Calculated results with some random noise added

approximate HSE06 predicts that Sr on Hf's site next to a vacancy of O in baddeleyite-type HfO2 has a binding energy (positive if they attract) (Sr_Hf(-2) + v_O(0) → Sr_Hf–v_O(-2)) of 0.22 eV.